Estimates from a network trained on simulations for real and hypothetical materials.

the (110) Pd7Cu7YLa7 surface (space group C2/m, #12) was studied in ML-DFT (r2SCAN), where its surface energy equals 1.01 J/m². Within ML-DFT (r2SCAN), the (10-10) Mn2Ti surface (space group P63/mmc, #194) is found to have a work function of 3.94 eV. Within ML-DFT (r2SCAN), Sc2MgBa2O6 (space group I4/mmm, #139) (remark: without LO-TO splitting) is found to have a top optical phonon of 672 cm⁻¹. Within ML-hybrid DFT (HSE06), Se on As's site in Ta4Co5As5 (space group I-4) (remark: further charges may be stable) is found to have a transition level above valence band (+1/0) of 1.84 eV. The point defect Al_Si in SiSe2 (space group P21/c, #14) was studied in ML-r2SCAN+rVV10 with HSE06 band edges (remark: further charges may be stable), where its transition level above valence band (+1/0) equals 0.37 eV. Ta2AlC on ZnTe(110) was studied in ML-DFT (r2SCAN), where its interface energy equals 0.93 J/m². Hf3Ti2Ge4 (space group Pnma, #62) was studied in ML-r2SCAN+rVV10, where its estimated band gap equals 0.00 eV. ScCu2Ga on a BAs(110) substrate was studied in ML-DFT (r2SCAN), where its interface energy equals 0.35 J/m². The (011) surface of Ac4Dy6Se15 (space group Pnma) was studied in ML-RPBE, where its adsorption energy of H by RPBE equals 0.25 eV. The (101) surface of HfZr4TiSi4 (space group P4/m) was studied in ML-DFT (r2SCAN), where its work function equals 3.83 eV. a TcW/a-Al2O3 stack was studied in ML-DFT (r2SCAN) (remark: a learned potential made the glass; this method failed a lab check), where its effective work function equals 4.12 eV. C10H8Cl2O8 (space group P21/c) was studied in ML-r2SCAN+rVV10, where its hole mass equals 6.4 m_e. Within ML-DFT (r2SCAN), SbF3 (space group C2/m, #12) is found to have a hole mass of 3.04 m_e. Within ML-hybrid DFT (HSE06), AtInGeO4 (space group P-1) is found to have an estimated band gap of 1.41 eV. Within an ML model of a dielectric-dependent hybrid with spin–orbit coupling, La0.5Bi0.5Al0.25Sc0.75O3/BaxCa1−xGeO3 (x = 0.5), strained to SrZrO3 (001) (remark: this method failed a lab check) is found to have a hole barrier from the first layer into the second of 0.65 eV. Within ML-DFT (r2SCAN), BaCa3Ga2 (space group P6/mmm) is found to have an energy of formation of -0.31 eV per atom. Within ML-hybrid DFT (HSE06), the (110) surface of CaSnO3 (space group Cc) (from the bulk band edges) is found to have an ionization potential of 7.05 eV. AlTlGa6O12 (space group P-1) was studied in ML-r2SCAN+rVV10, where its estimated band gap equals 2.39 eV. Within ML-r2SCAN with HSE06's shift, amorphous silicon calcium phosphorus oxide (Ca/(Si+Ca+P) = 0.11, P/(Si+Ca+P) = 0.11) (remark: a learned potential made the glass; this method failed a lab check) is found to have an estimated Tauc gap of 7.27 eV. Within an ML model of a dielectric-dependent hybrid with spin–orbit coupling, K0.5Na0.5NbO3/KTa0.25Nb0.75O3 on KTa0.25Sb0.75O3(001) (remark: this method failed a lab check) is found to have an electron barrier from the first layer into the second of -0.04 eV. The point defect v_S^0 in GaCu3Cs2S4 (space group Ibam, #72) (S-rich) was studied in ML-DFT (r2SCAN), where its defect formation energy equals 2.87 eV. Pd7Se2(001) [P21/c] deposited on ScAs(100) [Fm-3m] was studied in ML-r2SCAN+rVV10 (remark: this method failed a lab check), where its work of separation equals 2.00 J/m². Within ML-DFT (r2SCAN), the (001) surface of TiMn15Si2 (space group P-4) is found to have a work function of 4.14 eV. Within ML-r2SCAN+rVV10 with HSE06 band edges, a Cu(110) [Fm-3m] contact to K2TeCl6(110) [Fm-3m] (remark: this method failed a lab check) is found to have an electron barrier of 0.59 eV. FrKCl2O8 (space group R-3m, #166) was studied in ML-DFT (r2SCAN), where its hole mass equals 12.5 m_e. Within ML-hybrid DFT (HSE06), Ca2SrP2 (space group P-3m1, #164) is found to have an electronic permittivity of 5.88. Within ML-r2SCAN+rVV10, Sn3K2Ge3H4 (space group P2, #3) is found to have a bulk modulus of 24.8 GPa. Au in Pd at 600 K was studied in ML-DFT (r2SCAN), where its free energy of segregation to grain boundaries equals -0.16 eV. Within ML-r2SCAN with hybrid band edges, amorphous Ga0.6Tm0.4O1.29N0.14 on 4H-SiC (remark: a learned potential made the glass; this method failed a lab check; 4f levels left out) is found to have an electron barrier of -0.45 eV. Within ML-DFT (r2SCAN), LiSc8N4H7F20 (space group P1, #1) is found to have an energy of formation of -3.08 eV per atom. the Cu(111)–WSSe monolayer (S side down) interface was studied in ML-r2SCAN+rVV10 with HSE06 band edges (remark: this method failed a lab check), where its electron barrier equals 0.43 eV. amorphous PTaAlLaOx (P:Ta:Al:La = 36:27:20:17) was studied in ML-r2SCAN+rVV10 (remark: a learned potential made the glass), where its Young's modulus equals 69 GPa.